Estimates for ideal, clean interfaces

According to estimated r2SCAN+rVV10, I41/a BaMoO4(101) on P4/nbm BaAl2Te4(100) has an interface separation energy of 0.2 J m-2.